Task: estimate the ML-r2SCAN+rVV10 result for bilayer PbAs2Te4 (remark: this method failed a lab check).
Answer: work of separation 0.342 J/m²

Q: What does ML-r2SCAN give for Ta5VRu4 in P4/mmm?
A: The bulk modulus is 253 GPa.

Task: estimate the ML-r2SCAN with HSE06 band edges result for a film of YRh2 on Si (110), with interfacial C (remark: this method failed a lab check).
Answer: electron barrier 0.57 eV

Task: estimate the ML-r2SCAN result for CdPb on amorphous Al2O3 (remark: a learned potential made the glass; this method failed a lab check).
Answer: effective work function 3.94 eV